Estimates, from a fitted model

Table. ML-estimated average atomic volume [Å³ per atom].
AgLuS2 is 22
Ag7Au3Yb is 18.0
I2O5Sr3W is 21
Tb3Al12Co4 is 16.2
CoLu is 17.8
C6PrV9 is 11.3
Mg3Nb is 20
AsS4Sm is 24
AsBBr3Eu6H9 is 17.7
Sr11Ge3.9Si0.1N6 is 24
Cl4KLi6O2 (P21/c) is 15.8
Cl8Cu3HK3O is 23
BaK4O12W3 is 17.5
Fe8Ga41 is 16.5
CsKO3Si is 18.1
BaK2O7P2 is 15.6
CaBaBHC2 is 16.0
Cl4Si13Sm3 is 20
LiLa2WO6 is 12.6
DySi4W is 16.2
F3K2MnO4Se is 15.6
F12MnTa2 is 14.6
AsNiV is 13.0
GeI6Rb2 is 41
Li8CeSi6O18 is 11.0
InMnO4Tl is 13.8
CsCe0.9Nd0.1S2 (R-3m) is 32
CdGd4Ru is 27
O4PrTa is 13.4
Ba3Cd3TeP2O14 is 14.9
Cs2HoF5 is 22
NOY3 is 17.4